# Output of a DFT surrogate for materials that may not exist (not simulated directly)

When a-Sn0.08Sb0.3Te0.26Se0.36 is calculated with ML-r2SCAN+rVV10 (remark: a learned potential made the glass), the density is 5.55 g/cm³.

When a Sn(100) coating on YF3(001) is calculated with ML-r2SCAN+rVV10 with HSE06 band edges, the electron barrier is 4.36 eV.

When ordered RbIn1.5Ga0.5AsTeSe (P-4m2) is calculated with ML-r2SCAN+rVV10, the bulk modulus is 33.9 GPa.

We ran ML-PBEsol on Mg5Sn3 (Cmmm) and found that its bulk modulus is 46.2 GPa.